Crystal  Space group  Case  Functional  Remark  Result
orthorhombic Sc4MnGa2Te7S3  Pna2_1, No. 33  -  ML-r2SCAN meta-GGA  -  hole eff. mass 1.2 m_e
InxGa1−xAs (x = 0.3125)/InxAl1−xAs (x = 0.1875) heterojunction, coherently strained to (001)-oriented InP  -  -  ML-HSE06 + spin-orbit coupling  this method failed a lab check  ΔE_v (In0.3125Ga0.6875As relative to In0.1875Al0.8125As) 0.4 eV
interface between Ru3Ti and a-HfO2  -  -  ML-r2SCAN meta-GGA  a learned potential made the glass; this method failed a lab check  Φ_m,eff 4.2 eV
triclinic H29C22N5Cl2  P-1, No. 2  -  ML-r²SCAN+rVV10  -  predicted bandgap 2.9 eV
rhombohedral AlSnAsO4  R3m, No. 160  vacancy on the As sublattice (V_{As})  ML-HSE06 hybrid DFT  further charges may be stable  (0/−1) CTL above the VBM 1.2 eV
rhombohedral MgAlPS  R3m, No. 160  temperature: 300 K  ML-r²SCAN+rVV10  -  lattice thermal conductivity κ_pure of isotopically pure material 43 W/m-K
amorphous Al17.7Zr15.2La4.1O63  -  -  ML-r²SCAN+rVV10  a learned potential made the glass  formation energy per atom (E_form) -3.5 eV/atom
monolayer h-BN on ZrSiTe  -  -  ML-r²SCAN+rVV10  -  unrelaxed work of adhesion 0.3 J m⁻²